Estimates, from a fitted model

For each compound: ML-estimated total thermal conductivity [W/mK]; ML-estimated formation enthalpy [eV atom⁻¹]
Nb2PdS6 | 13.0, -0.90
Pnma LaFeTe3 | 0.95, -0.96
Ga0.6Al1.4O3 (Pna21, orthorhombic) | 5.6, -3.09
DyNiPd | 23.1, -0.66
SrBiPbO3F | 1.13, -2.09
LaYbTe3 | 0.82, -1.63
Y3B5S12 | 2.60, -1.21
Mg2Ge0.34C0.66 | 5.5, -0.18